{"compound": "N1 O2 Ti1 Zn2", "space_group": "Cmc2_1", "system": "(010) slab", "method": "ML-r2SCAN", "valence band maximum below the vacuum level [eV]": 4.09}
{"compound": "a-Ti0.6Ho0.4O1.8 on top of Si", "method": "ML-r²SCAN with hybrid band edges", "remark": "a learned potential made the glass; this method failed a lab check; 4f levels left out", "ΔE_c (Ti0.6Ho0.4O1.8 minus Si) [eV]": 0.56}
{"compound": "interface of SrxPb1−xTiO3 (x = 0.5) with SrSnO3 (substrate: SrHf0.5Ge0.5O3(001))", "method": "an ML model of a dielectric-dependent hybrid + SOC", "remark": "this method failed a lab check", "valence band discontinuity ΔE_v (positive if higher in Sr0.5Pb0.5TiO3) [eV]": 1.77}
{"compound": "In3GaSn3", "space_group": "P-1", "method": "ML-r2SCAN", "shear elastic modulus [GPa]": 10.3}
{"compound": "Hg3 Se2 Te1", "space_group": "C2", "system": "neutral Hg vacancy, mercury-rich environment", "method": "ML-r²SCAN+rVV10", "defect formation enthalpy ΔH_f [eV]": 1.53}
{"compound": "Cs1 Te4 V1 W1", "space_group": "Pbcm", "system": "temperature: 300", "method": "ML-r2SCAN", "isotope-pure κ_ph at T = 300 K, averaged over directions (BTE, r2SCAN) [W/(m·K)]": 1.16}
{"compound": "B6 Sc2 Ta1", "space_group": "P321", "method": "ML-r2SCAN", "K_0 [GPa]": 232}
{"compound": "Tm3As2S3", "space_group": "I4/mmm", "system": "(213) surface", "method": "ML-r²SCAN+rVV10", "work function Φ [eV]": 3.95}
{"compound": "Pd1 Ru2 W1", "space_group": "P2_1/c", "method": "ML-PBEsol", "heat of formation [eV/atom]": -0.04}
{"compound": "Lu2 O4 Sr1", "space_group": "Cmcm", "system": "Sr vacancy diffusion, ion charge: 2, path: the easiest", "method": "ML-r²SCAN on a learned potential's paths", "migration energy [eV]": 1.25}
{"compound": "PtTi2O6", "space_group": "P21/c", "system": "neutral O vacancy, O-rich", "method": "ML-r2SCAN", "defect formation enthalpy ΔH_f [eV]": 2.56}
{"compound": "La3 Mg2", "space_group": "R-3", "system": "diffusion of interstitial La, path: the easiest", "method": "ML-r²SCAN on a learned potential's paths", "migration energy [eV]": 0.26}
{"compound": "Be3 Cd16 O5 Sn1 Te15", "space_group": "P-1", "system": "Li substitutional on Be", "method": "ML-r²SCAN with HSE06 band edges", "remark": "further charges may be stable", "(0/-) thermodynamic transition level above the valence band edge [eV]": 0.12}
{"compound": "SrS2(001) (I4/mcm) covered by GaS(0001) (P6_3/mmc), coincidence cell 2", "method": "ML-r²SCAN+rVV10 with HSE06 band edges", "valence band discontinuity ΔE_v (positive if higher in GaS) [eV]": 0.26}
{"compound": "Rh5 Te28 Ti9 Zr4", "space_group": "I-4m2", "method": "ML-HSE06", "estimated E_gap [eV]": 0.00}
{"compound": "c-BN(110)/LaGa2 interface", "method": "ML-r²SCAN with HSE06 band edges", "remark": "this method failed a lab check", "electron injection barrier [eV]": 2.26}
{"compound": "interface of Si1−xGex (x = 0.1875) with Si1−xGex (x = 0.84375) (substrate: Si(001))", "method": "ML-HSE06 + SOC", "remark": "this method failed a lab check", "conduction band discontinuity ΔE_c (positive if higher in Si0.15625Ge0.84375) [eV]": 0.26}
{"compound": "Ge–As–Te–Se glass (14 at.% Ge, 44 at.% As, 28 at.% Te and 14 at.% Se)", "method": "ML-r2SCAN", "remark": "a learned potential made the glass", "ε_s": 17.0}
{"compound": "Hf-Ti-Sr-O-N glass (cation ratio Hf:Ti:Sr = 84:8:8, N/(N+O) = 0.41)", "method": "ML-r²SCAN+rVV10", "remark": "a learned potential made the glass", "mass density [g/cm3]": 9.06}
{"compound": "Si(111)/HfB2 interface", "method": "ML-r²SCAN with HSE06 band edges", "remark": "this method failed a lab check", "electron injection barrier [eV]": 0.45}
{"compound": "P-62m Pd2Si(0001) on I4/mmm Ba4Sb2O(001)", "method": "ML-r²SCAN+rVV10 with HSE06 band edges", "remark": "this method failed a lab check", "electron injection barrier [eV]": 0.38}
{"compound": "chalcopyrite ZnSiSb2", "system": "(101) slab", "method": "ML-r²SCAN+rVV10", "valence band maximum below the vacuum level [eV]": 4.58}
{"compound": "SnO2(110) (P4_2/mnm) grown on PbClF(001) (P4/nmm)", "method": "ML-r²SCAN+rVV10", "remark": "this method failed a lab check", "interfacial work of separation [J/m^2]": 0.64}
{"compound": "In2P3N7", "space_group": "C2/c", "method": "ML-r2SCAN", "heat of formation [eV/atom]": -0.40}
{"compound": "O4 Sr2", "space_group": "C2/m", "system": "300 K", "method": "ML-r2SCAN", "isotope-pure lattice thermal conductivity (LTC) [W/(m·K)]": 6.0}
{"compound": "Co–Al–P glass (62 at.% Co, 20 at.% Al and 18 at.% P)", "method": "ML-r2SCAN", "remark": "a learned potential made the glass", "mass density [g/cm3]": 6.91}
{"compound": "A15 W", "system": "dilute Sr impurity", "method": "ML-r2SCAN", "solution energy E_sol (elemental solute reference) [eV]": 6.52}
{"compound": "monolayer h-BN on a Pd(111) electrode", "method": "ML-r²SCAN+rVV10 with HSE06 band edges", "remark": "this method failed a lab check", "electron injection barrier [eV]": 3.26}
{"compound": "F1 N1 Sr2", "space_group": "Fd-3m", "system": "pair of F_N and N_F antisite defects, charge: 0", "method": "ML-r2SCAN", "defect formation energy E_form of a closely spaced antisite pair [eV]": 1.02}
{"compound": "Eu1 Sr1 Te2", "space_group": "R-3m", "system": "(10-14) slab", "method": "ML-r²SCAN+rVV10", "work function Φ [eV]": 2.83}
{"compound": "Co2 Ge1 S3", "space_group": "P2_1/m", "method": "ML-r²SCAN+rVV10", "K_0 [GPa]": 58}
{"compound": "In0.55Sn0.2Zn0.17Zr0.08Ox glass", "method": "ML-r2SCAN", "remark": "a learned potential made the glass", "ε_s": 16.3}